All results below come from a machine-learned surrogate that estimates what the named method would give; none is a calculation or measurement. Some random noise has been added.

The entry for the Ti_i defect at an interface site in the amorphous Sc0.9Al0.1O1.5/Si(001) stack (remark: an idealized interface; a learned potential made the glass) records the estimated r2SCAN minimum segregation energy (interface minus semiconductor interior, at the most favourable site) as -2.98 eV.
Evaluating the bulk-to-interface segregation energy for one Ta atom in an interstitial position where ScPd2Ga meets Si(001) (remark: an idealized interface) with estimated r2SCAN gives -1.8 eV.
The estimated r2SCAN data give the best-site segregation energy for In on the Si sublattice sitting between the amorphous Dy0.9Si0.1O1.55 film and the SiGe(001) surface (remark: an idealized interface; a learned potential made the glass) as about -0.4 eV.
In the estimated r2SCAN description of Ni at an interstitial site sitting between the Zr5Te4 (relaxed from COD 8101423) film and the Si(110) surface (remark: an idealized interface), the segregation energy (minimum dopant energy over interface sites minus its energy within the semiconductor) is -3.0 eV.
Note on an interface between Zn (hcp) and Si(001) containing the Ge_Si substitutional defect (remark: an idealized interface): solute segregation energy (energy with the dopant at its preferred interface site less that with it in the semiconductor) with estimated r2SCAN is 0.01 eV.
With exchange and correlation described by estimated r2SCAN, the interfacial segregation energy (energy at the preferred interface site, taking the semiconductor interior as zero) for an interface between Os (hcp) and Si(111) containing the B-on-Si substitution (remark: an idealized interface) is -0.9 eV.
Method: estimated r2SCAN; property: segregation energy (negative when the best interface site is more stable than a site inside the semiconductor); structure: an interface between Au (fcc) and Si(110) containing an interstitial Zr atom (remark: an idealized interface); value: about -3.3 eV.
With estimated r2SCAN, the interface segregation energy for VGe2 on Si(110) with a single Na interstitial at the interface (remark: an idealized interface) is -1.9 eV.
When Sb at a site normally held by Si at the Er5Si3/Si(001) interface (remark: an idealized interface) is treated with estimated r2SCAN, the segregation energy (energy change on moving the dopant from inside the semiconductor to its most stable interface site) is -1.2 eV.
Within the estimated r2SCAN approximation, the segregation energy per atom (most stable interface position minus a position inside the semiconductor) for As on a host lattice site at the interface of TiGe2 on SiGe(001) (remark: an idealized interface) takes the value -0.8 eV.
The short answer is that the estimated r2SCAN best-site segregation energy (interface minus semiconductor interior) for F at an interstitial site at the plane of contact between amorphous Al2O3 and Si(001) (remark: an idealized interface; a learned potential made the glass) is about -2.46 eV.
We consider the Cu interstitial at the interface of Si(001) with an overlayer of ScIn3 (relaxed from COD 1539387) (remark: an idealized interface), for which the estimated r2SCAN segregation energy per atom (most stable interface position minus a position inside the semiconductor) is -1.42 eV.
Entry for S at a site normally held by Si at the TaRh3 (relaxed from COD 1537859)/SiGe(001) interface (remark: an idealized interface): estimated r2SCAN dopant segregation energy (positive if the dopant prefers the semiconductor interior to every interface site) = about -1.5 eV.
